Task: estimate the ML-r2SCAN with HSE06 band edges result for Rb on Ra's site in RaTa2O6 (space group Pbam) (in the growth that favours it most) (remark: further charges may be stable).
Answer: formation energy with the Fermi level at midgap 0.1 eV

Task: estimate the ML-r²SCAN result for Mg2Ti18Al4C15 (space group C2/m).
Answer: predicted E$_g$ 0.0 eV

Task: estimate the ML-r2SCAN+rVV10 result for Na(110) on Hf-ended SrHfO3(010) (orthorhombic perovskite structure) (remark: this method failed a lab check).
Answer: work of interfacial separation per unit area 0.8 J m-2

Task: estimate the ML-r²SCAN result for the (2 0 1) facet of monoclinic silver nickelate (AgNiO$_2$) (space group C2/m).
Answer: ionization energy 5.1 eV

Task: estimate the ML-r2SCAN+U result for NiFeO(AsO4) (space group Pnma).
Answer: hole effective mass m$_h$* 3 m₀

Task: estimate the ML-HSE result for tetragonal RuCo$_2$CrMgO$_9$ (space group P4$_2$nm).
Answer: predicted E$_g$ 0.9 eV

Task: estimate the ML-r²SCAN result for amorphous tin germanium aluminum oxide (Sn/(Sn+Ge+Al) = 0.38, Al/(Sn+Ge+Al) = 0.23) (remark: a learned potential made the glass).
Answer: ε$_s$ 11

Q: What does ML-r2SCAN+rVV10 give for orthorhombic CuYBaTe$_2$Se (space group Cmcm) (remark: without LO-TO splitting)?
A: The top zone-centre optical mode is 190 cm⁻¹.

Q: What does ML-r²SCAN give for the (0 1 0) facet of orthorhombic Bi$_4$ZnO$_7$ (space group Cmcm) (from the bulk band edges)?
A: The ionization energy is 5.2 eV.

Q: What does ML-r²SCAN give for Bi-doped Co at 700 K?
A: The free energy of grain boundary segregation is -1.1 eV.

Task: estimate the ML model of a dielectric-dependent hybrid + spin-orbit coupling result for Ba0.5Pb0.5SnO3/K0.5Na0.5Ta0.25Nb0.75O3 on BaSnO3(001) (remark: this method failed a lab check).
Answer: conduction-band offset (second layer minus the first layer) 0.1 eV

Task: estimate the ML-r2SCAN+rVV10 with HSE06 band edges result for N replacing S (N$_{S}$) in triclinic Rb$_2$Sb$_4$S$_7$ (space group P$\bar{1}$) (remark: further charges may be stable).
Answer: E(0/-1) - E$_{VBM}$ 0.6 eV

Task: estimate the ML-r2SCAN+rVV10 result for the (11$\bar{2}$0) facet of trigonal In$_2$SeS (space group P3m1).
Answer: surface energy per unit area 0.6 J m-2

Task: estimate the ML-r²SCAN result for Zr7N9 (space group C2/m).
Answer: bulk modulus B 205 GPa

Q: What does ML-r2SCAN+rVV10 give for FrScTl2Cl6 (space group P-4, No. 81)?
A: The average electron effective mass is 4 m₀.

Q: What does ML-HSE06 + spin-orbit coupling give for a GaAs$_{1-x}$P$_x$ (x = 0.6875)/Cd$_x$Mg$_{1-x}$Se (x = 0.6875) heterostructure on a (110) In$_{0.4375}$Al$_{0.5625}$As substrate (remark: this method failed a lab check)?
A: The valence-band offset (first layer minus the second layer) is 0.9 eV.

Q: What does ML-RPBE give for the (110) surface of Sr3Ca4 (space group Immm)?
A: The OH adsorption energy using the revised PBE functional of Hammer, Hansen and Nørskov is -2.2 eV.

Task: estimate the ML-r²SCAN result for an amorphous SiO$_2$/HfO$_2$ gate stack with 50% La–50% Sn oxide dipole layer (remark: a learned potential made the glass; this method failed a lab check; the HfO2 is largely crystalline).
Answer: threshold voltage shift -0.37 V

Task: estimate the ML-HSE result for monoclinic W$_4$InSr$_2$CuO$_{16}$ (space group C2).
Answer: predicted E$_g$ 2.5 eV

Q: What does ML-r2SCAN+rVV10 give for 1L-Bi$_2$Se$_3$ contacted by Ir (111)?
A: The unrelaxed work of adhesion is 1.3 J m-2.

Q: What does ML-r2SCAN+rVV10 give for monoclinic CdTaPr$_3$TeO$_{11}$ (space group C2/c) (remark: 4f levels left out)?
A: The predicted E$_g$ is 3.5 eV.

Task: estimate the ML-r²SCAN result for monoclinic Ca$_5$HgO$_6$ (space group C2/m) (at 300 K).
Answer: phonon thermal conductivity of the isotopically pure crystal 4 W/(m·K)

Q: What does ML-r2SCAN+rVV10 give for Ca3Cd2SbAsSe2 (space group P21)?
A: The ΔE$_f$ is -1.3 eV atom⁻¹.

Q: What does ML-r2SCAN+U give for MnTiTaO6 (space group P42nm)?
A: The bulk modulus B is 214 GPa.